ML estimates (not calculations)

Calculations on tetragonal PdBaSi$_3$ (space group No. 107) with ML-DFT (r2SCAN) yield a plasma frequency of 4.8 eV.
Calculations on Sc4Se3Si (space group P4/nmm) with ML-DFT (r2SCAN) yield a plasma frequency of 3.9 eV.
Calculations on orthorhombic Ti$_3$InN$_3$ (space group No. 47) with ML-DFT (r2SCAN) yield a plasma frequency of 3.6 eV.
Calculations on rhombohedral Al$_6$Mn (space group No. 148) with ML-DFT (r2SCAN) yield a plasma frequency of 3.2 eV.
Calculations on Np2Mn3Nb6Ni2Ru5 (space group P4/nmm) with ML-DFT (r2SCAN) yield a plasma frequency of 2.4 eV.
With an ML model of the bands' velocities (r2SCAN, with PBEsol's spin-orbit correction), we obtain for hexagonal Al$_3$Y$_2$La$_2$Ge$_5$ (space group No. 174) a plasma energy in r2SCAN of 3.0 eV.
With ML-DFT (r2SCAN), we obtain for orthorhombic Zn$_3$Mg$_4$La$_4$ (space group No. 63) a plasma frequency of 2.3 eV.
With ML-DFT (r2SCAN), we obtain for tetragonal GaTa$_4$Si (space group No. 97) a plasma frequency of 3.8 eV.